# Values estimated by a neural network for known or invented materials (not simulated directly)

At the ML-r²SCAN level, Sc2Mo3O12 in C2/c shows a spacing of the two lowest CBs of 0.05 eV.
According to ML-r²SCAN, Nb2P4O15 in P-1 has a spacing of the two lowest CBs of 0.03 eV.
According to ML-r2SCAN+rVV10, B22F16N6O10Zn in P-1 has a spacing of the two lowest CBs of 0.20 eV.
According to ML-r2SCAN+rVV10, Ge26H34Cl4NOPPd in P1 has a spacing of the two lowest CBs of 0.28 eV.
According to ML-r²SCAN, NaSm(SeO3)(SeO4) in P21/c has a spacing of the two lowest CBs of 0.02 eV.
According to ML-r2SCAN+rVV10, B11H13Cl2N3OPt in P-1 has a spacing of the two lowest CBs of 0.31 eV.
At the ML-r2SCAN+rVV10 level, BaMgTeS in R3m shows a spacing of the two lowest CBs of 1.47 eV.
According to ML-r²SCAN, RaYSc3O7 in Cmm2 has a spacing of the two lowest CBs of 0.29 eV.
At the ML-r2SCAN+rVV10 level, C5H3Cl2AgI2O in C2/c shows a spacing of the two lowest CBs of 0.02 eV.
According to ML-r2SCAN+rVV10, Tl2SrSnCl6 in C2/m has a spacing of the two lowest CBs of 0.60 eV.
According to ML-r²SCAN, Th3As2N2 in C2/m has a spacing of the two lowest CBs of 0.95 eV.
According to ML-r²SCAN, Na2SiO3 in P21/c has a spacing of the two lowest CBs of 1.57 eV.
According to ML-r2SCAN+rVV10, ordered FrCsK0.5Rb0.5H3 in Cmc21 has a spacing of the two lowest CBs of 0.26 eV.
According to ML-r2SCAN+rVV10, C12H12N6O2 in P21/c has a spacing of the two lowest CBs of 0.00 eV.
At the ML-r²SCAN level, ordered Rb1.5Cs0.5TlH3 in P-3m1 shows a spacing of the two lowest CBs of 0.94 eV.
At the ML-r2SCAN+rVV10 level, K2As2P in Fmmm shows a spacing of the two lowest CBs of 0.22 eV.
At the ML-r²SCAN level, Ta2Rh2InBi in I-42d shows a spacing of the two lowest CBs of 0.00 eV.
At the ML-r²SCAN level, AgHg2GaF8 in C2/m shows a spacing of the two lowest CBs of 3.27 eV.
According to ML-r²SCAN, ordered Cs0.5K0.5GaH4 in R-3 has a spacing of the two lowest CBs of 0.51 eV.
According to ML-r²SCAN, In8As7NS32 in P-4 has a spacing of the two lowest CBs of 0.10 eV.
At the ML-r2SCAN+rVV10 level, C8H4S8Pb2 in P-1 shows a spacing of the two lowest CBs of 0.20 eV.
At the ML-r²SCAN level, BaAlBr5 in P21/c shows a spacing of the two lowest CBs of 0.31 eV.
At the ML-r2SCAN+rVV10 level, KPdPS4 in I4/mcm shows a spacing of the two lowest CBs of 0.73 eV.
According to ML-r²SCAN, C20H6F8N6O6 in P-1 has a spacing of the two lowest CBs of 0.09 eV.
According to ML-r2SCAN+rVV10, K2Ba3Pt2Sb2S10 in C2/m has a spacing of the two lowest CBs of 0.26 eV.
According to ML-r²SCAN, BaCrO3 in Pnma has a spacing of the two lowest CBs of 0.01 eV.
According to ML-r²SCAN, RbNaHfSe2S in Cmcm has a spacing of the two lowest CBs of 0.44 eV.
At the ML-r2SCAN+rVV10 level, C10H22N4O10 in C2 shows a spacing of the two lowest CBs of 0.13 eV.
According to ML-r²SCAN, MnAl2SeS3 in P1 has a spacing of the two lowest CBs of 0.21 eV.
At the ML-r²SCAN level, P4PdO7 in C2/m shows a spacing of the two lowest CBs of 1.13 eV.
At the ML-r2SCAN+rVV10 level, C26H24Br6O4 in P-1 shows a spacing of the two lowest CBs of 0.59 eV.
At the ML-r2SCAN+rVV10 level, Sm5Te5Cl3F2 in P4/nmm shows a spacing of the two lowest CBs of 0.33 eV.